trigonal K3PbCd2F9 in P-3m1; ML-HSE06; predicted least direct gap with spin-orbit coupling: 5.2 eV